LaFe3 (P6/mmm) by ML-r2SCAN => plasma frequency 3.1 eV